Co$_5$Ge$_5$Pt$_6$Ru$_4$ (R3m) by ML-r2SCAN => modulus of rigidity 67 GPa